Surrogate-model predictions

estimated r2SCAN+rVV10 predicts that P63/mmc V2AlC(0001) on P63/mcm Hf5Si3(10-10) has a work of separation (WoS) of 4.8 J m-2.
estimated r2SCAN+rVV10 gives the Sn (100)/SrO (001) (rock salt structure) interface (remark: this method failed a lab check: a work of adhesion's change between two substrates) an interfacial cleavage energy of 0.7 J m-2.
estimated r2SCAN+rVV10 gives I41md TaAs(101) on P6/mmm BaAg5(10-10) a work of separation (WoS) of 2 J m-2.
estimated r2SCAN+rVV10 predicts that V₂C (010) [Pbcn] grown on PtIn₂ (111) [Fm3̄m] has a work of separation (WoS) of 2.5 J m-2.
estimated r2SCAN+rVV10 predicts that YNi₂ (111) [Fd3̄m] grown on Mo₂N (001) [I4₁/amd] has a work of separation (WoS) of 3 J m-2.
estimated r2SCAN+rVV10 predicts that BeO (101̄0) [P6₃mc] grown on MoS₂ (0001) [R3m] has a work of separation (WoS) of 0.4 J m-2.
estimated r2SCAN+rVV10 gives Ca₃Ti₂O₇ (110) [Cmc2₁] grown on LuPO₄ (110) [I4₁/amd] a work of separation (WoS) of 1 J m-2.
estimated r2SCAN+rVV10 gives ScPt₃ (111) [Pm3̄m] grown on CdCl₂ (0001) [R3̄m] (remark: this method failed a lab check: work of separation) a work of separation (WoS) of 0.5 J m-2.
estimated r2SCAN+rVV10 gives CoGa (111) [Pm3̄m] grown on Hf₂S (0001) [P6₃/mmc] a work of separation (WoS) of 4.8 J m-2.
estimated r2SCAN+rVV10 predicts that NbB₂ (0001) [P6/mmm] grown on Cu₃Al (021) [Pmmn] has a work of separation (WoS) of 4 J m-2.
estimated r2SCAN+rVV10 predicts that V₃Sb (100) [Pm3̄n] grown on TiAl₃ (001) [I4/mmm] has a work of separation (WoS) of 3.3 J m-2.
estimated r2SCAN+rVV10 gives Im-3m Mo(100) on Pm-3m HoMg(110) a work of separation (WoS) of 3.4 J m-2.